formula, symmetry, case, method, remark, result
Mg₅As₄O₁₅, "Fmm2, orthorhombic", -, "ML-r²SCAN, quasi-harmonic to first order", -, mean linear thermal expansion at 300 K by r2SCAN 6 10⁻⁶/K
Ta₄SnO₁₁, "P2/c, monoclinic", V_O defect, ML-hybrid DFT (HSE06), further charges may be stable, transition level above valence band (+1/0) 2.4 eV
Ni₂Ga₅In₅Zn₃Sc₃Ge₂, "Pmmm, orthorhombic", "paired Zn-on-Sc and Sc-on-Zn antisites, charge: 0", ML-DFT (r2SCAN), -, energy to exchange two nearby atoms 1.2 eV
Be₁₅Au₂₂Ir₁₀, "I4/mmm, tetragonal", -, ML-DFT (r2SCAN), -, shear modulus 54 GPa